Values estimated by a neural network for known or invented materials:

tetragonal Ca₂ScAu₂ (No. 127)
functional: ML-r2SCAN
SOC-corrected cohesive energy: 3.8 eV/atom